Machine-learning estimates, not calculations

Compound & Space group & System & Method & Result \\
\hline
zinc-blende gallium monoarsenide & F-43m & complex formed by a Be-for-Ga substitution and a Lu-for-Ga substitution (Be(Ga)–Lu(Ga)) & ML-estimated HSE06 & binding energy (positive if they attract) (Be_Ga(-1) + Lu_Ga(0) → Be_Ga–Lu_Ga(-1)) 0.1 eV \\
α-SnO & P4/nmm & Hf on Sn's site next to Y on Sn's site & estimated HSE06 & binding energy (positive if they attract) (Hf_Sn(0) + Y_Sn(+1) → Hf_Sn–Y_Sn(+1)) 0.03 eV \\
diamond-cubic Ge & Fd-3m & Al on Ge's site next to interstitial Ni & ML-estimated HSE06 & binding energy (positive if they attract) (Fermi level at the valence band's top) 0.46 eV \\
c-boron nitride & - & complex formed by an Y-for-B substitution and a Li interstitial (Y(B)–Li(i)) & ML-estimated HSE06 & binding energy (positive if they attract) (Fermi level at mid-gap) 0.74 eV \\